Neural-network predictions (not simulated directly)

crystal & symmetry & theory & hydrostatic bulk modulus [GPa] \\
\hline
Ca4Sn2Ge & Cmm2 & ML-r²SCAN & 39 \\
MgSc2N & R3m & ML-r²SCAN & 77 \\